ML-r2SCAN+rVV10 gives Ag2NaRb3P2 (space group Pm) a mean electron mass of 0.37 m_e.